Surrogate-model predictions

| compound | space group | case | functional | result |
|---|---|---|---|---|
| cubic Sc2O3 | Ia-3 | Ag_Sc–F_O complex | estimated DFT-HSE06 | pairing energy for Ag_Sc^{+1} + F_O^{+1} → (Ag_Sc-F_O)^{+2} (positive means attraction) 0.17 eV |
| bixbyite In2O3 | Ia-3 | Cl on O's site next to W on In's site | surrogate DFT-HSE06 | pairing energy for E_F at the CBM (positive means attraction) -0.73 eV |
| theta-Al2O3 | - | Sr_Al–F_i complex | estimated DFT-HSE06 | pairing energy for neutral pair from neutral constituents (positive means attraction) 1.48 eV |
| HfSiO4 | I41/amd | Re on Hf's site next to interstitial K | surrogate DFT-HSE06 | pairing energy for neutral pair from neutral constituents (positive means attraction) 2.71 eV |
| zincite (ZnO) | - | Ag_Zn–Hf_Zn complex | estimated DFT-HSE06 | pairing energy for E_F at the CBM (positive means attraction) 1.06 eV |
| alpha-SnO | - | Hf_Sn–Li_Sn complex | estimated DFT-HSE06 | pairing energy for E_F at the CBM (positive means attraction) 0.04 eV |
| diamond-cubic Ge | Fd-3m | In on Ge's site next to Pd on Ge's site | ML-DFT-HSE06 | pairing energy for neutral pair from neutral constituents (positive means attraction) 0.76 eV |
| m-HfO2 | - | C_O–Mo_Hf complex | estimated DFT-HSE06 | pairing energy for E_F at the CBM (positive means attraction) -0.42 eV |
| β-Si3N4 | P63/m | Li_Si–Sc_Si complex | surrogate DFT-HSE06 | pairing energy for Li_Si^{0} + Sc_Si^{-1} → (Li_Si-Sc_Si)^{-1} (positive means attraction) 0.77 eV |
| 4H-SiC | - | Ag_C–Zn_Si complex | ML-predicted DFT-HSE06 | pairing energy for Ag_C^{0} + Zn_Si^{-2} → (Ag_C-Zn_Si)^{-2} (positive means attraction) 1.18 eV |
| C | Fd-3m | Sc on C's site next to a vacancy of C | surrogate DFT-HSE06 | pairing energy for Sc_C^{-1} + V_C^{-2} → (Sc_C-V_C)^{-3} (positive means attraction) 7.88 eV |
| CaF2 | Fm-3m | Cl_F–Sn_Ca complex | surrogate DFT-HSE06 | pairing energy for Cl_F^{0} + Sn_Ca^{-1} → (Cl_F-Sn_Ca)^{-1} (positive means attraction) 0.81 eV |
| tungstenite (WS2) | P63/mmc | O_S–Te_S complex | ML-estimated DFT-HSE06 | pairing energy for neutral pair from neutral constituents (positive means attraction) 0.15 eV |
| wurtzite AlN | P63mc | La on Al's site next to Zr on Al's site | ML-DFT-HSE06 | pairing energy for La_Al^{0} + Zr_Al^{+1} → (La_Al-Zr_Al)^{+1} (positive means attraction) 0.13 eV |
| wurtzite GaN | P63mc | Zn on Ga's site next to interstitial C | ML-DFT-HSE06 | pairing energy for Zn_Ga^{-1} + C_i^{0} → (Zn_Ga-C_i)^{-1} (positive means attraction) 0.51 eV |
| Si2N2O | Cmc21 | Ti_Si–Fe_i complex | ML-predicted DFT-HSE06 | pairing energy for Ti_Si^{0} + Fe_i^{0} → (Ti_Si-Fe_i)^{0} (positive means attraction) 0.87 eV |
| c-Si | - | Cd_Si–Pd_Si complex | ML-DFT-HSE06 | pairing energy for E_F at the CBM (positive means attraction) 0.73 eV |
| zinc-blende SiGe | F-43m | Sb on Ge's site next to interstitial H, an ordered alloy | estimated DFT-HSE06 | pairing energy for Sb_Ge^{+1} + H_i^{-1} → (Sb_Ge-H_i)^{0} (positive means attraction) 0.63 eV |
| HfZrO4 | Pc | Sr_Zr–V_O complex, an ordered alloy | ML-predicted DFT-HSE06 | pairing energy for Sr_Zr^{-2} + V_O^{+1} → (Sr_Zr-V_O)^{-1} (positive means attraction) 1.27 eV |
| zinc-blende GaAs | - | C_As–Ti_Ga complex | ML-estimated DFT-HSE06 | pairing energy for C_As^{-1} + Ti_Ga^{+1} → (C_As-Ti_Ga)^{0} (positive means attraction) 0.37 eV |
| InGaZnO4 | P2/m | Sn on Ga's site next to Zn on O's site, an ordered alloy | surrogate DFT-HSE06 | pairing energy for E_F at midgap (positive means attraction) -0.59 eV |
| rutile TiO2 | P42/mnm | Ca_Ti–V_Ti complex | surrogate DFT-HSE06 | pairing energy for Ca_Ti^{0} + V_Ti^{0} → (Ca_Ti-V_Ti)^{0} (positive means attraction) 0.99 eV |
| cubic BAs | F-43m | interstitial C next to interstitial Cu | ML-estimated DFT-HSE06 | pairing energy for C_i^{0} + Cu_i^{0} → (C_i-Cu_i)^{0} (positive means attraction) 0.98 eV |
| zinc-blende InP | - | Al_In–Se_P complex | surrogate DFT-HSE06 | pairing energy for E_F at midgap (positive means attraction) -0.05 eV |